Surrogate-model predictions

According to ML-estimated r2SCAN+rVV10, Fm-3m ThP(100) on I-4 ZnAl2Te4(100) (remark: this method failed a lab check: work of separation) has a work of separation of 0.7 J/m².
According to ML-estimated r2SCAN+rVV10, LaMg(111) covered by NbAs(001) has a work of separation of 3.1 J/m².
At the ML-estimated r2SCAN+rVV10 level, Ni3N(10-11) covered by NbSb2(20-1) shows a work of separation of 3.1 J/m².
At the ML-estimated r2SCAN+rVV10 level, BaSnO3(100) covered by Nb(100) (remark: this method failed a lab check: work of separation) shows a work of separation of 3 J/m².
According to ML-estimated r2SCAN+rVV10, Pmc21 InGaN2(100) [wurtzite (11-20)] on F-43m BeTe(100) has a work of separation of 2.1 J/m².
According to ML-estimated r2SCAN+rVV10, Fd-3m Bi2Ru2O7(110) on Pm-3n Mo3Ga(110) has a work of separation of 3.7 J/m².
According to ML-estimated r2SCAN+rVV10, Ru(0001)/Bi2O3(010) (remark: this method failed a lab check: a work of adhesion's change between two substrates) has a work of separation of 1.2 J/m².
At the ML-estimated r2SCAN+rVV10 level, Cmcm V2B3(010) on Fd-3m Si(100) (remark: this method failed a lab check: work of separation) shows a work of separation of 3.7 J/m².
At the ML-estimated r2SCAN+rVV10 level, Ag2BaGeS4(100) covered by TcP3(100) shows a work of separation of 0.8 J/m².
According to ML-estimated r2SCAN+rVV10, TaSi2(10-10) covered by YMg(110) has a work of separation of 2.9 J/m².
At the ML-estimated r2SCAN+rVV10 level, La4Ti3O12(0001) covered by Ti2InN(0001) (remark: this method failed a lab check: work of separation) shows a work of separation of 1.9 J/m².
At the ML-estimated r2SCAN+rVV10 level, NdPt2(110) covered by TiW(110) [bcc (110)] shows a work of separation of 4 J/m².
According to ML-estimated r2SCAN+rVV10, hexagonal CdS(11-20) covered by Nb2Se(001) (remark: this method failed a lab check: work of separation) has a work of separation of 0.6 J/m².
According to ML-estimated r2SCAN+rVV10, GeS(100) covered by ZrS2(0001) has a work of separation of 0.3 J/m².
According to ML-estimated r2SCAN+rVV10, PtF4(010) covered by NbIr(101) (remark: this method failed a lab check: work of separation) has a work of separation of 5 J/m².
According to ML-estimated r2SCAN+rVV10, cubic LaAlO3(100) covered by NbRh3(100) (remark: this method failed a lab check: work of separation) has a work of separation of 2.8 J/m².
At the ML-estimated r2SCAN+rVV10 level, P63/mcm Zr5Si3(10-11) on R-3m TlBiS2(10-14) (remark: this method failed a lab check: work of separation) shows a work of separation of 2.8 J/m².
According to ML-estimated r2SCAN+rVV10, SrCaGe(001) covered by ZnSb(100) has a work of separation of 1.1 J/m².
According to ML-estimated r2SCAN+rVV10, P63/mmc Sr(10-10) on Pnma Ni2Si(101) has a work of separation of 2.2 J/m².
According to ML-estimated r2SCAN+rVV10, FeAl6(100) covered by Pd7Se4(010) has a work of separation of 3.2 J/m².
According to ML-estimated r2SCAN+rVV10, P-4m2 Ga2AsP(100) [zincblende (110)] on R-3 CaSnO3(01-12) has a work of separation of 1.2 J/m².
At the ML-estimated r2SCAN+rVV10 level, Ba2PCl(0001) covered by ZrTe2(0001) (remark: this method failed a lab check: work of separation) shows a work of separation of 0.2 J/m².
At the ML-estimated r2SCAN+rVV10 level, LiAlSi(100) covered by CaNb2O4(100) shows a work of separation of 1.5 J/m².
At the ML-estimated r2SCAN+rVV10 level, Fd-3m Bi2Ru2O7(111) on Fm-3m Ir(111) shows a work of separation of 2.4 J/m².